Surrogate-model predictions

{"compound": "ZrNi3(10-10) [P63/mmc]/VN(100) [Fm-3m] interface", "method": "estimated r²SCAN+rVV10", "separation work [J/m²]": 2.82}
{"compound": "ZrPtGe(001) [Pnma]/Sn(100) [I41/amd] interface", "method": "estimated r²SCAN+rVV10", "separation work [J/m²]": 2.21}
{"compound": "TiB(101) [Pnma]/Ba3Nb2O8(01-12) [R-3m] interface", "method": "estimated r²SCAN+rVV10", "remark": "this method failed a lab check: work of separation", "separation work [J/m²]": 1.69}
{"compound": "Im-3m Na(110) on I41md TaAs(001)", "method": "estimated r²SCAN+rVV10", "separation work [J/m²]": 1.16}